Calculated results with some random noise added

According to approximate r2SCAN, diffusing Co interstitials in charge state +3 in HfO2 (polar orthorhombic) (remark: At the highest saddle the closed shell isn't the lowest electronic state; If the spin changes on the way, to 4 unpaired electrons, the barrier in r2SCAN could be as low as 2.86 eV; If the spin changes on the way, to 4 unpaired electrons, the barrier in HSE06 could be as low as 2.84 eV; If the spin changes on the way, to 2 unpaired electrons, the barrier in r2SCAN in the smaller cell could be as low as 3.11 eV) has a rate-limiting migration barrier (along [0 0 1]) of 3.88 eV.